Compound; Space group; System; Method; Result
MnP-type cobalt monophosphide; -; (111) slab; ML-RPBE; RPBE adsorption energy of Cl -0.54 eV
Ag4AlSc2Si; I-43m; (411) slab; an ML model of the study of adsorption in HSE06+D4 (starting from r2SCAN's structures); hydrogen adsorption energy E_ads at the HSE06-D4 level -0.70 eV
AuPd6Te; Fm-3m; (110) slab; an ML model of the study of adsorption in HSE06 (starting from r2SCAN's structures); HSE06 adsorption energy of NH3 -0.79 eV
Br6HfO2Ti7; P-62m; (10-10) slab; ML-RPBE; RPBE adsorption energy of N -1.61 eV